# Predictions of a model fitted to DFT

We ran ML-r2SCAN+rVV10 on Cs4Ba2SnGeTe4Se4 [P-421c] (temperature: 300) and found that its Tr(κL)/3 of the isotopically pure material at room temperature (BTE, r2SCAN functional) is 0.42 W/m·K. We ran ML-DFT (r2SCAN) on a single arsenic impurity atom in Ir (iridium) [Fm-3m] and found that its solution energy relative to the elemental solute is 1.61 eV. When a film of TaRu(101) (P4/mmm) on Ag3PS4(010) (Pmn21) is calculated with ML-r2SCAN+rVV10 with HSE06 band edges (remark: this method failed a lab check), the electron barrier height is 1.33 eV. We ran ML-RPBE on the (0001) surface of Hf8Zr8C12F9 [R3] and found that its energy of adsorption of CO (GGA-RPBE) is -0.11 eV. We ran ML-r2SCAN+rVV10 on the Ag(111)/Sc-terminated aluminium diboride-type ScB2(0001) interface (remark: this method failed a lab check) and found that its ideal work of separation (W_sep) is 2.78 J/m^2. When LiThNpO6 (lithium thorium neptunium oxide) [Pmmm] is calculated with ML-hybrid DFT (HSE06), the predicted energy band gap is 2.77 eV. We ran ML-hybrid DFT (HSE06) on K2Al5In3Te2O17 [P-1] and found that its predicted energy band gap is 4.44 eV. We ran an ML model of a dielectric-dependent hybrid + spin-orbit coupling on PbHfO3/BaSnO3 on BaSnO3(001) (remark: this method failed a lab check) and found that its conduction band offset of BaSnO3 with respect to PbHfO3 is -1.60 eV. We ran ML-r2SCAN+rVV10 on the (210) face of Zn2HfSe4 (zinc hafnium selenide) [I-4] and found that its surface energy σ is 0.55 J/m^2. When W3Te2Se4 [Cm] is calculated with ML-hybrid DFT (HSE06), the predicted energy band gap is 1.30 eV. When the (001) face of Mn15O16 (manganese oxide) [P-1] is calculated with ML-r2SCAN+U+rVV10, the ionization potential (IP) is 4.21 eV. We ran ML-r2SCAN+rVV10 on ZnBe4S5 (zinc beryllium sulfide) [R3m] (at a temperature of 300 K) and found that its isotopically pure κph is 39 W/m·K. We ran ML-r2SCAN with HSE06 band edges on Pm incorporated on the Ba sublattice in BaHf(BO3)2 [R-3c] (Δμ at the growth limit of lowest defect ΔHf) (remark: further charges may be stable) and found that its formation energy (EF = Eg/2) is 0.39 eV. When ScAgZr2S6 [R32] is calculated with ML-DFT (r2SCAN), the high-frequency dielectric constant ε∞ (r2SCAN) is 8.8. We ran ML-DFT (r2SCAN) on Ni54P16Zr30 amorphous alloy (remark: a learned potential made the glass; the modulus is about 15% above a fully relaxed glass's) and found that its tensile modulus is 127 GPa. When the Pt-Pd compound Pt3Pd [Pmmn] is calculated with ML-DFT (r2SCAN), the heat of formation is 0.02 eV per atom. We ran ML-DFT (r2SCAN) on Cd in Mo at 500 K and found that its grain-boundary segregation free energy ΔG_seg is -1.02 eV. We ran ML-hybrid DFT (HSE06) on C16H14BO6Tl [P21] and found that its predicted energy band gap is 4.10 eV. We ran ML-r2SCAN with HSE06's shift on amorphous 51.2MgO–19P2O5–29.8ZrO2 (mol%) (remark: a learned potential made the glass; this method failed a lab check) and found that its predicted optical gap E_opt from Tauc extrapolation is 5.70 eV. When the (11-20) face of Y2NaCuO4 (yttrium sodium copper oxide) [P-6m2] (from the bulk band edges) is calculated with ML-DFT (r2SCAN), the ionization potential (IP) is 3.72 eV. We ran ML-r2SCAN+rVV10 with HSE06 band edges on P4/nmm ZrSiS(001) on R-3m GeSb2Te4(0001), fit 2 (remark: this method failed a lab check) and found that its electron barrier height is 0.19 eV. When Gd8Ga7BO24 [P-1] (at 300 K) is calculated with ML-DFT (r2SCAN), the isotopically pure κph is 3.9 W/m·K. When the Mo-Co-Zn compound Mo15CoZn48 [Fmm2] is calculated with ML-DFT (r2SCAN), the B0 is 141 GPa. When the (010) surface of LiCa2Ge3 [Pnnm] is calculated with ML-DFT (r2SCAN), the work function Φ is 2.47 eV.